Surrogate-model predictions

With surrogate hybrid DFT (HSE06), we obtain for an As–Cr defect pair (As_Si–Cr_i) in 4H-carborundum a pairing energy (As_Si^{+} + Cr_i^{0} ⇌ (As_Si–Cr_i)^{+}, isolated defects minus complex) of 0.23 eV.